Machine-learning estimates, not calculations

| formula | method | remark | work of separation [J/m²] |
|---|---|---|---|
| Y(0001) on scheelite-type LiYF4(101) | ML-predicted r2SCAN+rVV10 | this method failed a lab check: a work of adhesion's change between two substrates | 0.85 |
| ZrPtGe(100) on BaZnF4(110) | ML-predicted r2SCAN+rVV10 | this method failed a lab check: work of separation | 2.06 |
| Ca2SnO4(111) on CuAlSe2(101) | ML-predicted r2SCAN+rVV10 | - | 1.39 |
| LaCuOS(102) on ZnSe(110) | ML-predicted r2SCAN+rVV10 | - | 0.79 |
| Fm-3m Ca(110) on I4/mcm Ta2B(101) | ML-predicted r2SCAN+rVV10 | - | 2.21 |
| P4/mbm YB4(110) on P4/nmm LaOCl(001) | ML-predicted r2SCAN+rVV10 | this method failed a lab check: work of separation | 0.87 |
| Pm-3m Ni3Ge(111) on R32 Ni3Se2(01-12) | ML-predicted r2SCAN+rVV10 | - | 1.58 |
| MgCl2(0001) on BaSe3(100) | ML-predicted r2SCAN+rVV10 | - | 0.14 |